{"formula": "Ge1 O3 S3 Sc8", "sg": "#166", "xc": "ML-DFT-r2SCAN", "Young's modulus (Y) [GPa]": 169}
{"formula": "Au2 Cu4 Zn1", "sg": "#139", "xc": "ML-DFT-r2SCAN", "Young's modulus (Y) [GPa]": 104}
{"formula": "Cu3 Hf6 N4 Zr2", "sg": "#6", "xc": "ML-DFT-r2SCAN", "Young's modulus (Y) [GPa]": 251}
{"formula": "S3 Se1 Zn4", "sg": "#121", "xc": "ML-DFT-r2SCAN", "Young's modulus (Y) [GPa]": 89}
{"formula": "Ag2 In9 La2 Zn1 Zr4", "sg": "#35", "xc": "ML-DFT-r2SCAN", "Young's modulus (Y) [GPa]": 110}
{"formula": "Ag1 O5 Ti2", "sg": "#31", "xc": "ML-r2SCAN+U", "Young's modulus (Y) [GPa]": 142}
{"formula": "Zr3Ta4Ti29N36", "sg": "C2", "xc": "ML-DFT-r2SCAN", "Young's modulus (Y) [GPa]": 463}
{"formula": "Y7Cu17P12", "sg": "C2/m", "xc": "ML-DFT-r2SCAN", "Young's modulus (Y) [GPa]": 156}
{"formula": "Cr1 Ge1 O6 Sr1 Y1", "sg": "#7", "xc": "ML-r2SCAN+rVV10", "Young's modulus (Y) [GPa]": 279}
{"formula": "Ag2 Bi1 Ga1 O12 Sr2 Te2", "sg": "#142", "xc": "ML-DFT-r2SCAN", "Young's modulus (Y) [GPa]": 118}
{"formula": "Sr5CeMg4In2Ag2", "sg": "Pc", "xc": "ML-DFT-r2SCAN", "Young's modulus (Y) [GPa]": 38}
{"formula": "Hf3 O12 Sr4 Ti1", "sg": "#2", "xc": "ML-DFT-r2SCAN", "Young's modulus (Y) [GPa]": 245}